PuVO5 [C2/c], (11-1) surface; ML-r²SCAN; ionization potential 7.50 eV
ordered MgS0.5Se0.5 [#156], temperature: 300 K; ML-r2SCAN+rVV10; isotopically pure lattice thermal conductivity 19.8 W/(m K)
AgInCO4 [#161]; ML-r²SCAN; electronic permittivity 3.53
Ge3H6C3Se4Cl6 [I4/m]; ML-r2SCAN+rVV10; hole mass 2.22 m_e
NpSi2F8 [#12]; ML-r2SCAN+rVV10; hole mass 17.2 m_e
a-Si18.9B14.4Ca3.7O63; ML-r2SCAN+rVV10 (remark: a learned potential made the glass); density 2.21 g/cm³
interface between Co3Rh and Al2O3; ML-r²SCAN (remark: a learned potential made the glass; this method failed a lab check); effective work function 4.60 eV
NaAlH4 [#13]; ML-r²SCAN; shear modulus 21.9 GPa